# A fitted model's guesses for possibly hypothetical materials

Task: estimate the ML-r2SCAN+rVV10 result for amorphous Si53Mg24Zr23 oxide (remark: a learned potential made the glass).
Answer: modulus of elasticity 91 GPa

Task: estimate the ML-PBEsol+U result for GaSc4SiO (Cmcm) (remark: without LO-TO splitting).
Answer: maximum zone-center phonon frequency (no LO-TO splitting) 471 cm^-1